Estimated by a model fitted to DFT

## TmTl(111) grown on LaZn5(11-21)
surrogate r2SCAN+rVV10 results
work of separation per unit area: 2.1 J m-2

## P4/mbm RbAlF4(001) on P4/nmm BaHBr(001)
surrogate r2SCAN+rVV10 results
work of separation per unit area: 0.1 J m-2

## ScN(100) grown on Ba3SiO5(001)
surrogate r2SCAN+rVV10 results
work of separation per unit area: 0.8 J m-2

## MoSe2(0001) grown on PbBrF(001)
surrogate r2SCAN+rVV10 results
work of separation per unit area: 0.2 J m-2

## P63/mmc Zr(10-10) on I4/mmm TiAl3(001)
surrogate r2SCAN+rVV10 results
work of separation per unit area: 3.7 J m-2

## V2AlC(0001) grown on AgAlTe2(103)
surrogate r2SCAN+rVV10 results
remark: this method failed a lab check: work of separation
work of separation per unit area: 2.6 J m-2

## tetragonal YSi2(001) grown on NdHg(111)
surrogate r2SCAN+rVV10 results
work of separation per unit area: 2.1 J m-2

## Ni3S2(21-31) grown on YRh2(111)
surrogate r2SCAN+rVV10 results
work of separation per unit area: 2.9 J m-2

## LiZnP(110) grown on BaMoO4(001)
surrogate r2SCAN+rVV10 results
work of separation per unit area: 0.8 J m-2

## TaO2(100) grown on Ti2N(110)
surrogate r2SCAN+rVV10 results
work of separation per unit area: 2.6 J m-2

## Cr(110) grown on Sn(100)
surrogate r2SCAN+rVV10 results
work of separation per unit area: 2.7 J m-2

## R-3c Ti2O3(11-20) on P-62m TaN(11-20)
surrogate r2SCAN+rVV10 results
work of separation per unit area: 2.7 J m-2

## Rh(111) on YTaO4(010) (M′-fergusonite structure)
surrogate r2SCAN+rVV10 results
remark: this method failed a lab check: a work of adhesion's change between two substrates
interface separation energy: 1 J m-2

## VN(100) grown on Co2B(101)
surrogate r2SCAN+rVV10 results
work of separation per unit area: 2.7 J m-2

## P-6m2 WC(10-10) on P-3m1 CaMg2As2(0001)
surrogate r2SCAN+rVV10 results
remark: this method failed a lab check: work of separation
work of separation per unit area: 1.3 J m-2

## NiSi2(111) grown on Ir(111)
surrogate r2SCAN+rVV10 results
work of separation per unit area: 4.3 J m-2

## BeTe(100) grown on cubic C(100)
surrogate r2SCAN+rVV10 results
work of separation per unit area: 2.8 J m-2

## Al(111) grown on Co2FeAl(111)
surrogate r2SCAN+rVV10 results
work of separation per unit area: 4.3 J m-2

## PaAs2(001) grown on Fe3Al(100)
surrogate r2SCAN+rVV10 results
work of separation per unit area: 3.8 J m-2

## V3Sn(100) grown on Nb5Ge3(110)
surrogate r2SCAN+rVV10 results
work of separation per unit area: 4 J m-2

## hexagonal NbN(10-11) grown on Pd20Te7(01-12)
surrogate r2SCAN+rVV10 results
work of separation per unit area: 3.3 J m-2

## BaGeF6(11-20) grown on PtO2(110)
surrogate r2SCAN+rVV10 results
work of separation per unit area: 0.9 J m-2

## Fd-3m MgCu2(100) on P6/mmm TaB2(10-12)
surrogate r2SCAN+rVV10 results
work of separation per unit area: 3.4 J m-2

## Ag3Sn(100) grown on BaCu2O2(100)
surrogate r2SCAN+rVV10 results
remark: this method failed a lab check: work of separation
work of separation per unit area: 1 J m-2